Estimates from a network trained on simulations for possibly hypothetical materials:

At the ML-r²SCAN level, GaSbO4 (space group P2/c) shows an Eb (electron polaron) of 84 meV.
According to ML-r2SCAN+rVV10, Cu₄Ga₂Pt (space group P6₃cm, no. 185) has an atomisation energy per atom of 4.3 eV per atom.
According to ML-r²SCAN, LiErW2S8 (space group P2/c) has a VB1–VB2 splitting of 0.01 eV.
At the ML-r2SCAN with HSE06 band edges level, Oᵢ in Ga₂O₅Zn₂ (space group P6₃/mmc, no. 194) (remark: further charges may be stable) shows a transition level ε(0/-1) measured down from the CBM of 1.2 eV.
According to ML-r2SCAN+rVV10, AuO₂SeSnY (space group Cmcm, no. 63) has a band gap pressure coefficient of -34 meV/GPa.
According to ML-r2SCAN+rVV10 with HSE06 band edges, Sᵢ in B₂BaS₄ (space group Cc, no. 9) (at the defect's most favorable μ limit) (remark: further charges may be stable) has an E_f(q = +2, EF = E_VBM) of -0.1 eV.
At the ML-r²SCAN level, Cu₄Ge₄Sm₃ (space group Immm, no. 71) shows a Debye sound velocity vD of 3.2 km/s.
At the ML-r2SCAN shifted to the HSE06 gap level, As₃MgO₁₃P₃ (space group P2₁/m, no. 11) shows a long-wavelength Δn of 0.09.
According to ML-r2SCAN+rVV10, AsCaHf (space group P4/nmm, no. 129) has a predicted Eg (with SOC) of 0.0 eV.
At the ML-r²SCAN level, Ti2MoAl (space group P4/mmm) shows a Debye sound velocity vD of 3.8 km/s.
At the ML-r2SCAN+rVV10 level, a film of TaRu(110) [P4/mmm] on YB₄(001) [P4/mbm] shows a work function difference (TaRu minus YB₄) of 0.2 eV.
At the ML-r2SCAN+rVV10 level, SnTe₆Y (space group Amm2, no. 38) shows an imaginary part of the dielectric constant due to interband transitions at 5 eV of 7.1.
At the ML-r2SCAN+U level, LiO₁₀V₄ (space group P1̄, no. 2) shows a d ln M/d ln V of 0.0.
At the ML-r2SCAN+U shifted to the HSE06 gap level, Br₆Cr₂Y (space group C2, no. 5) shows a direct-transition absorption onset at α = 1 × 10⁴ cm⁻¹ of 2.3 eV.
According to ML-r²SCAN, bismuth orthotantalate (BiTaO₄) (space group Pbcn, no. 60) has a shear-wave speed cs of 2.4 km/s.
At the ML-r²SCAN level, La₃Pd₇Zn₄ (space group C2/m, no. 12) shows a small-sphere absorption in water over the 700–1350 nm range of 5.8 μm²/μm³.
According to ML-r²SCAN, Cr5Ti (space group Cmmm) has a d ln M/d ln V of 1.9.
At the ML-r²SCAN level, Sr5(AsO4)3 (space group P63/m) shows a hyperbolic window width of 0.55 eV.
According to ML-r²SCAN, TiSi7Ni11As9 (space group P1) has a resistivity–mean free path product (ρλ) of 30 ×10⁻¹⁶ Ω m².
According to ML-r2SCAN+U, Ca₄O₈PtRu (space group P4/mmm, no. 123) has a square root of the mean-square Fermi velocity of 3.1 ×10⁵ m/s.
According to ML-r²SCAN, BCrMnS₄ (space group Imma, no. 74) has a maximum longitudinal phonon frequency at the Gamma point of 656 cm⁻¹.
At the ML-r²SCAN level, ordered ScPtIn₀.₅Al₁.₅ (space group Cm, no. 8) shows an elastic constant C13 of 87 GPa.
According to ML-PBEsol, AlOY₃ (space group Pm3̄m, no. 221) has a total magnetic moment per atom of 0.00 μB/atom.
According to ML-r²SCAN, Ag₂Fe₂Ra₃S₅Se₂ (space group I4/mmm, no. 139) (temperature: 300 K) has a κL of 0.8 W/m-K.
According to ML-r²SCAN, AgCr₂Mg₆ (space group C2/m, no. 12) has an imaginary part of the dielectric constant due to interband transitions at 1 eV of 48.
According to ML-r2SCAN+rVV10, a film of Bi(0001) [R3̄m] on Cu₂GeTe₃(010) [Imm2] has a work function difference (Bi minus Cu₂GeTe₃) of -0.5 eV.
According to ML-r2SCAN+rVV10, CuLa (space group R3̄m, no. 166) has a visible light transmission (VLT) through a 10 nm film of 34 %.
At the ML-r²SCAN level, Ca₆Co₄Ir₆Sn₁₅Y (space group I4̄2m, no. 121) shows a predicted Eg (with SOC) of 0.0 eV.
According to ML-r²SCAN, Ca4Pt3Cu (space group Pmm2) has an imaginary part of the dielectric constant due to interband transitions at 2 eV of 15.
At the ML-r2SCAN+U+rVV10 level, Cl₆FeNaRb₃ (space group C2/m, no. 12) shows a predicted dE_g/d ln V of 0.4 eV.
According to ML-r2SCAN+rVV10, K2Y2HfSe6 (space group P21/m) has a mass per unit volume of 4.7 g/cc.
According to ML-r2SCAN with HSE06 band edges, Hᵢ in ordered inverse spinel dizinc titanate (at the defect's most favorable μ limit) (remark: further charges may be stable) has an E_f(q = -1, EF = E_VBM) of 5.8 eV.